Estimated by a model fitted to DFT

ML-estimated r2SCAN predicts that the Li–vacancy pair moving on the Ge sublattice in Ge (q=+1) has a migration barrier of 1.03 eV. estimated r2SCAN gives Re migration by the vacancy mechanism in Ga2O3 (C2/m) (β-phase, on Ga's site, paired with a vacancy of Ga, charge +1) a migration barrier of 3.12 eV. estimated HSE06 predicts that Ti-site Be neighboring Ti-site Ga in antiferrodistortive TiSrO3 has a binding energy (positive if they attract) (Be_Ti(0) + Ga_Ti(-1) → Be_Ti–Ga_Ti(-1)) of 0.32 eV. estimated HSE06 predicts that Ta diffusing interstitially in hexagonal La2O3 (q=+2) has a migration barrier of 1.67 eV.